Machine-learning estimates, not calculations

With surrogate HSE06, we obtain for interstitial lithium beside a C_In substitution in bixbyite In2O3 (Ia-3) a binding energy of the +3 complex of 0.22 eV.
Calculations on the Be-on-Zr substitution and the Zr interstitial on neighbouring sites in Hf0.5Zr0.5O2 in hafnia's polar orthorhombic form, with Hf and Zr in alternate (001) planes with surrogate HSE06 (remark: shallow levels aren't counted) yield a +3/+2 ionization level above the VBM of 0.43 eV.
With ML-predicted HSE06, we obtain for Fe in place of one Si atom next to a F interstitial in diamond cubic Si (Fd-3m) a binding energy for E_F pinned at mid-gap of 0.64 eV.
With ML-predicted r2SCAN, we obtain for Cr migration by the vacancy mechanism in SiC (P63mc) (4H, on C's site, paired with a vacancy of C, charge +1) a migration barrier of 5.4 eV.
Calculations on Mg at a site normally held by Si immediately neighbouring one Co atom in an interstitial position in SiGe, ordered as zinc blende (the real alloy is random) with ML-predicted HSE06 yield an energy gain upon Mg_Si(-1) + Co_i(+1) → Mg_Si–Co_i(0) of 0.76 eV.
With surrogate HSE06, we obtain for Nb replacing a Zr atom next to a K_i interstitial in monoclinic ZrO2 a charge-neutral pair binding energy of 1.19 eV.
Calculations on Si replacing a Sn atom beside a F_O substitution in rutile SnO2 (P42/mnm) with ML-estimated HSE06 yield a binding energy of the complex formed via F_O(+1) + Si_Sn(+1) → F_O–Si_Sn(+2) of 0.06 eV.
With ML-HSE06, we obtain for substitutional antimony on the gallium sublattice next to an extra, interstitial nitrogen atom in β-Ga2O3 (remark: shallow levels aren't counted) a transition level below conduction band (+1/-1) of 0.39 eV.
With ML-predicted r2SCAN, we obtain for mobile interstitial W in charge state +2 in ZnSe (F-43m) (zinc-blende) a migration enthalpy of 1.1 eV.
Calculations on the Nb_Si-F_i complex in alpha-quartz SiO2 (P3221) with surrogate HSE06 yield a charge-conserving binding energy for Nb_Si(-1) + F_i(-1) → Nb_Si–F_i(-2) of -0.03 eV.
With ML-predicted HSE06, we obtain for the Ta-on-B substitution directly beside C substituting for B in bulk hexagonal BN a binding energy of the complex formed via C_B(+1) + Ta_B(+1) → C_B–Ta_B(+2) of -0.32 eV.
With estimated r2SCAN, we obtain for interstitial Hf with charge +2 in GaAs (F-43m) (zinc-blende) a migration barrier of 1.78 eV.